# Surrogate-model predictions for real and hypothetical materials

According to ML-HSE06 + SOC, the interface of AlAs$_{1-x}$P$_{x}$ (x = 0.9375) with In$_{0.125}$Al$_{0.125}$Ga$_{0.75}$P, pseudomorphic on ZnS(110) (remark: this method failed a lab check) has a hole barrier from the first layer into the second of -0.54 eV.

At the ML-HSE06 + SOC level, ZnSe0.625Te0.375/CdS0.8125Se0.1875 on InAs(001) (remark: this method failed a lab check) shows a hole barrier from the first layer into the second of 0.85 eV.

At the ML-HSE06 + SOC level, the interface of In$_{0.125}$Al$_{0.8125}$Ga$_{0.0625}$As$_{0.4375}$P$_{0.5625}$ with AlAs$_{1-x}$P$_{x}$ (x = 0.5), pseudomorphic on In$_{0.0625}$Ga$_{0.9375}$P(001) (remark: this method failed a lab check) shows a hole barrier from the first layer into the second of 0.13 eV.

At the ML-HSE06 + SOC level, the interface of In$_{0.375}$Ga$_{0.625}$As$_{0.5625}$Sb$_{0.4375}$ with In$_{x}$Al$_{1-x}$As (x = 0.5), pseudomorphic on Al$_{0.9375}$Ga$_{0.0625}$Sb(001) (remark: this method failed a lab check) shows a hole barrier from the first layer into the second of 0.46 eV.